Machine-learning estimates, not calculations

monoclinic HfO2, Br_O-Ta_Hf pair / ML-estimated HSE06 / binding energy (attraction positive) for Br_O(-1) + Ta_Hf(-1) → Br_O–Ta_Hf(-2) 0.68 eV
θ-Al2O3, H interstitial paired with one C atom in place of a host O atom at nearest-neighbour distance / ML-predicted HSE06 (remark: shallow levels aren't counted) / position of the +5/+3 level above the VBM 0.76 eV